Estimated by a model fitted to DFT

crystal & space group & system & method & migration barrier [eV] \\
\hline
ZnSe & F-43m & Sb migration by the interstitial mechanism, zinc-blende, charge -1 & ML-estimated r2SCAN meta-GGA & 0.75 \\
zinc-blende AlAs & F-43m & vacancy-assisted diffusion of substitutional molybdenum on aluminum sites, q=-2 & estimated r2SCAN meta-GGA & 2.24 \\